Estimated by a model fitted to DFT

Q: What does ML-predicted r2SCAN+rVV10 give for tetragonal Ti4O5(100)/NiAs-type RhTe(10-11)?
A: The work of separation is 2.55 J/m².

Task: estimate the ML-predicted r2SCAN+rVV10 result for CsCl-type YbIn(111)/orthorhombic OsP2(010) (remark: this method failed a lab check: work of separation).
Answer: work of separation 2.28 J/m²

Task: estimate the ML-predicted r2SCAN+rVV10 result for pyrochlore Bi2Ru2O7(111)/trigonal TiTe2(0001).
Answer: work of separation 0.81 J/m²

Q: What does ML-predicted r2SCAN+rVV10 give for fcc Cu(110)/cubic ZrN(100)?
A: The work of separation is 2.15 J/m².

Task: estimate the ML-predicted r2SCAN+rVV10 result for Ir(111) on top of B-terminated MgB2(10−14) (aluminium diboride structure) (remark: this method has passed no lab check, and failed one on pairs that react).
Answer: work of separation 3.61 J/m²

Task: estimate the ML-predicted r2SCAN+rVV10 result for bcc Mo(100)/orthorhombic Cr3C2(001).
Answer: work of separation 5 J/m²

Task: estimate the ML-predicted r2SCAN+rVV10 result for I-42d CaGeN2(001) on Cmc21 Ca3Ti2O7(100).
Answer: work of separation 2 J/m²

Q: What does ML-predicted r2SCAN+rVV10 give for tetragonal CrO2(100)/β-ThCl4(101) (remark: this method failed a lab check: work of separation)?
A: The work of separation is 0.41 J/m².

Q: What does ML-predicted r2SCAN+rVV10 give for Fm-3m RbCl(100) on P212121 Ag2SiO3(001)?
A: The work of separation is 0.57 J/m².

Task: estimate the ML-predicted r2SCAN+rVV10 result for tetragonal ZrAl3(001)/CaCu5-type YCo5(11-21).
Answer: work of separation 4.08 J/m²

Q: What does ML-predicted r2SCAN+rVV10 give for Pnma PdGe(011) on P63/mmc NbSe2(0001)?
A: The work of separation is 1.01 J/m².

Task: estimate the ML-predicted r2SCAN+rVV10 result for I4/mcm Nb5Ge3(110) on Im-3m Fe(110).
Answer: work of separation 4.19 J/m²

Task: estimate the ML-predicted r2SCAN+rVV10 result for cubic CdS(100)/orthorhombic Sr3As4(110).
Answer: work of separation 0.89 J/m²

Q: What does ML-predicted r2SCAN+rVV10 give for orthorhombic Pd3B(010)/orthorhombic Co2Si(001)?
A: The work of separation is 3.23 J/m².

Task: estimate the ML-predicted r2SCAN+rVV10 result for orthorhombic SrSi6N8(100)/cubic BP(110).
Answer: work of separation 2.08 J/m²

Task: estimate the ML-predicted r2SCAN+rVV10 result for Pm-3m ScPt3(111) on Fd-3m MgCu2(111).
Answer: work of separation 3.62 J/m²